A fitted model's guesses (not first-principles results):

ML-r²SCAN run on B3 Ca2 Ga1 S12 (R3, rhombohedral), temperature: 300 K finished: coherences' conductivity κC as a percentage of total lattice thermal conductivity = 26
ML-r²SCAN run on Pt1 Sn2 Zn1 (Cmcm, orthorhombic) finished: imaginary part of the interband dielectric function at 1.5 eV = 39
ML-r²SCAN+U run on Co1 Cr1 F6 Sb1 (P-1, triclinic), temperature: 300 K finished: coherences' conductivity κC as a percentage of total lattice thermal conductivity = 29
ML-r²SCAN run on C1 Mn2 (Pnma, orthorhombic) finished: Drude plasma energy (maximum over directions) = 3.6 eV
ML-r²SCAN+rVV10 run on hexagonal K3As(10-10)/orthorhombic LaRhO3(110) interface finished: interfacial dipole = -1.7 eV
ML-r²SCAN+U shifted to the HSE06 gap run on CuGa5(PO4)6 (Cccm) finished: birefringence at 589 nm = 0.06
ML-r²SCAN run on Cu4AuZn5 (P4/mmm) finished: quasi-static Q_LSPR (−ε1/ε2) at 633 nm = 4.6
ML-r²SCAN run on Li7Hf7Fe5Pd5 (C2/m) finished: FM stabilisation energy against the most favourable competing order = -9 meV per magnetic atom
ML-r²SCAN run on Al2 Cu2 Pt2 Sc1 Ti1 (P-4m2, tetragonal) finished: predicted fundamental gap including spin–orbit effects = 0.0 eV
ML-r²SCAN run on Al16 Co5 Hf6 Pt2 (I4/mmm, tetragonal) finished: cohesive energy Ec = 5.2 eV atom⁻¹
ML-r²SCAN+U run on Mn2 Ni1 O6 (P-1, triclinic) finished: compressional wave velocity = 5.9 km/s
ML-r²SCAN run on In3 S9 Sb1 Sm1 Zn2 (P2_1, monoclinic) finished: total IR intensity = 6295 km/mol